Estimated by a model fitted to DFT

monoclinic ZrO2, pair made of indium on the zirconium site and niobium on the zirconium site (In_Zr–Nb_Zr) | surrogate HSE06 (remark: shallow levels aren't counted) | (-2/-1) charge transition level above the VBM 4.63 eV
alpha-quartz GeO2 (P3121), pair made of arsenic on the germanium site and lithium on the germanium site (As_Ge–Li_Ge) | estimated HSE06 (remark: shallow levels aren't counted) | (-2/-1) charge transition level above the VBM 2.87 eV
sapphire (Al2O3), pair made of tantalum on the aluminum site and yttrium on the aluminum site (Ta_Al–Y_Al) | ML-predicted HSE06 (remark: shallow levels aren't counted) | (-2/-1) charge transition level above the VBM 7.35 eV
c-BN, pair made of niobium on the boron site and tungsten on the boron site (Nb_B–W_B) | surrogate HSE06 (remark: shallow levels aren't counted) | (+1/+2) charge transition level above the VBM 2.86 eV
diamond (C), pair made of substitutional boron and substitutional indium (B_C–In_C) | ML-HSE06 (remark: shallow levels aren't counted) | (-2/-1) charge transition level above the VBM 4.24 eV
A-La2O3, pair made of beryllium on the lanthanum site and yttrium on the lanthanum site (Be_La–Y_La) | ML-estimated HSE06 (remark: shallow levels aren't counted) | (-3/-1) charge transition level above the VBM 5.05 eV
hexagonal GaN, pair made of zirconium on the gallium site and a carbon interstitial (Zr_Ga–C_i) | surrogate HSE06 (remark: shallow levels aren't counted) | (+1/+2) charge transition level above the VBM 1.2 eV
2H-WSe2 (P63/mmc), Ca on W's site next to P on Se's site | ML-predicted HSE06 (remark: shallow levels aren't counted) | (-1/0) charge transition level above the VBM 0.35 eV
InGaZnO4 (P2/m), pair made of manganese on the zinc site and selenium on the oxygen site (Mn_Zn–Se_O), ordered mixed crystal | ML-predicted HSE06 (remark: shallow levels aren't counted) | (0/+1) charge transition level above the VBM 1.39 eV
baddeleyite-type HfO2, pair made of silicon on the hafnium site and a carbon interstitial (Si_Hf–C_i) | ML-estimated HSE06 (remark: shallow levels aren't counted) | (+1/+2) charge transition level above the VBM 3.27 eV
cubic CdTe, pair made of a chromium interstitial and an iron interstitial (Cr_i–Fe_i) | ML-predicted HSE06 (remark: shallow levels aren't counted) | (+1/+2) charge transition level above the VBM 0.66 eV
HfZrO4 (Pc), pair made of a zirconium-on-hafnium antisite defect and a zirconium interstitial (Zr_Hf–Zr_i), ordered mixed crystal | ML-predicted HSE06 (remark: shallow levels aren't counted) | (-4/-3) charge transition level above the VBM 5.56 eV
4H-SiC (P63mc), pair made of arsenic on the silicon site and a chromium interstitial (As_Si–Cr_i) | surrogate HSE06 (remark: shallow levels aren't counted) | (+1/+2) charge transition level above the VBM 1.79 eV